Approximate values from a learned model for real and hypothetical materials.

| Formula | Space group | Method | E_surf [J/m²] |
|---|---|---|---|
| B2 Mn3 (1 0 1) surface | P4/mbm | ML-r2SCAN meta-GGA | 2.63 |